1. Cu$_2$SiTe$_3$ (Cc), P on the Te site, optimal growth conditions for forming the defect: ML-r²SCAN+rVV10 with HSE06 band edges (remark: further charges may be stable) ΔH$_f$ (E$_F$ = E$_{VBM}$ + E$_g$/2) 0.3 eV